Values estimated by a neural network for possibly hypothetical materials.

According to ML-HSE06, the (101) surface of C13H9N3O5 (space group P21) (from the bulk band edges) has an ionization potential of 6.64 eV.
According to ML-DD-RSH-CAM, a phosphorus substitutional on nitrogen in YGe3N5 (space group Pna21, no. 33) (remark: further charges may be stable) has a trap level Et − Ev (0/+) of 1.38 eV.
According to ML-r2SCAN+U, MnCo2Ir3F18 (space group R-3) has an αV/3 at room temperature of 17.6 ppm/°C.
According to ML-r²SCAN, a Mo10Ge3Si3(001) slab (space group Fmm2, no. 42) has an E_surf of 2.14 J/m2.
According to ML-HSE06, a NaSnF4(100) slab (space group P4/mmm, no. 123) (from the bulk band edges) has an ionization potential of 7.39 eV.
According to ML-r²SCAN, the (10-10) surface of SrAs3F17 (space group P63/mmc) has an E_surf of 0.08 J/m2.
At the ML-r²SCAN level, a KHgF3(010) slab (space group P21/c, no. 14) (from the bulk band edges) shows an ionization potential of 6.77 eV.
At the ML-HSE06 with spin–orbit coupling level, the Al0.75Ga0.25P/Al0.375Ga0.625P interface (substrate: GaAs0.5625Sb0.4375(110)) (remark: this method failed a lab check) shows a VBO (Al0.75Ga0.25P − Al0.375Ga0.625P) of -0.20 eV.